Surrogate-model predictions

Formula & Space group & System & Method & Remark & Result \\
\hline
α-quartz SiO2 & - & P in place of one Si atom beside As in place of one O atom & ML-predicted HSE06 & shallow levels aren't counted & thermodynamic charge transition level (0/-2) from the valence band 6.81 eV \\
diamond-cubic Ge & Fd-3m & Au on the Ge sublattice with B occupying one Ge site as its nearest neighbour & surrogate HSE06 & shallow levels aren't counted & energy of the -1/-2 transition above the valence band top 0.49 eV \\
rhombohedral LaAlO3 & - & S on O's site next to Si on La's site & ML-predicted HSE06 & shallow levels aren't counted & +3/+1 level, VBM-referenced 1.58 eV \\
monoclinic ZrO2 & - & La on Zr's site next to a vacancy of Zr & surrogate HSE06 & shallow levels aren't counted & (-3/-5) level measured from the valence band maximum 2.4 eV \\
silicon & - & 1NN complex of interstitial Fe with Cr on the Si sublattice & ML-estimated HSE06 & shallow levels aren't counted & ε(+2/+1) referenced to the valence band edge 0.17 eV \\
wurtzite GaN & P63mc & substitutional tantalum on the gallium sublattice next to a chlorine interstitial & ML-estimated HSE06 & shallow levels aren't counted & position of the +3/+2 level above the VBM 1.28 eV \\
C & Fd-3m & interstitial K beside Ti at a C site & ML-HSE06 & shallow levels aren't counted & thermodynamic charge transition level (0/-1) from the valence band 5.2 eV \\
monoclinic HfO2 & - & substitutional La on the Hf sublattice beside a Fe_Hf substitution & surrogate HSE06 & shallow levels aren't counted & -2/-3 charge-state transition energy above the VBM 3.68 eV \\
cubic Y2O3 & - & 1NN complex of N at an interstitial site with interstitial H & estimated HSE06 & shallow levels aren't counted & 0/-1 charge-state transition energy above the VBM 3.58 eV \\
theta-Al2O3 & C2/m & Mo on Al's site next to interstitial Li & surrogate HSE06 & shallow levels aren't counted & thermodynamic +3/+2 level above the valence band 1.47 eV \\
wurtzite BeO & - & C on O's site next to Y on Be's site & estimated HSE06 & shallow levels aren't counted & E(+2/+1) − E_VBM 2.31 eV \\
sinoite (Si2N2O) & - & Mo_Si-Y_Si complex & ML-HSE06 & shallow levels aren't counted & 0/-1 thermodynamic level (from VBM) 3.12 eV \\
rutile SnO2 & - & interstitial beryllium paired with a Co_i interstitial & surrogate HSE06 & shallow levels aren't counted & E(+3/+1) − E_VBM 2.61 eV \\
β-Si3N4 & - & Na-on-Si substitution next to the Si vacancy & estimated HSE06 & shallow levels aren't counted & E(-5/-6) − E_VBM 3.88 eV \\
cuprite Cu2O & - & Si occupying one O site next to B occupying one Cu site & ML-HSE06 & shallow levels aren't counted & ε(+2/+1) − E_V 0.67 eV \\
2H-AlN & - & substitutional Cl on the N site paired with a single Mn interstitial at nearest-neighbour distance & ML-HSE06 & shallow levels aren't counted & +2/+1 ionization level above the VBM 3.96 eV \\
4H-SiC & - & substitutional Ge on the C site with the Pt_Si substitutional defect as its nearest neighbour & surrogate HSE06 & shallow levels aren't counted & transition level above valence band (+2/+1) 0.31 eV \\
BN & F-43m & W_B-C_i complex & ML-estimated HSE06 & shallow levels aren't counted & transition level for +2/+1 relative to the VBM 1.65 eV \\
zinc-blende CdTe & F-43m & N_Te-V_Te pair & ML-HSE06 & shallow levels aren't counted & location of ε(+1/-1) above the valence band edge 1.33 eV \\
wurtzite ZnO & P63mc & Cu occupying one Zn site directly beside B occupying one Zn site & ML-HSE06 & shallow levels aren't counted & transition level for +1/0 relative to the VBM 2.25 eV \\
InGaZnO4 & P2/m & 1NN complex of the Li_In substitutional defect with a single K atom replacing In, an ordered alloy & ML-predicted HSE06 & shallow levels aren't counted & -3/-4 thermodynamic level (from VBM) 2.29 eV \\
zinc-blende SiGe & F-43m & Sc on Si's site next to interstitial Mn, an ordered alloy & estimated HSE06 & shallow levels aren't counted & location of ε(+1/0) above the valence band edge 0.54 eV \\
tetragonal SrTiO3 & - & nearest-neighbour pair of Ta at a site normally held by Ti and I substituting for O & surrogate HSE06 & shallow levels aren't counted & transition level above valence band (+4/+2) 0.69 eV \\
quartz-type GeO2 & - & nearest-neighbor pair of Sn on the Ge site and substitutional Al on the Ge sublattice & surrogate HSE06 & shallow levels aren't counted & +1/0 ionization level above the VBM 0.61 eV \\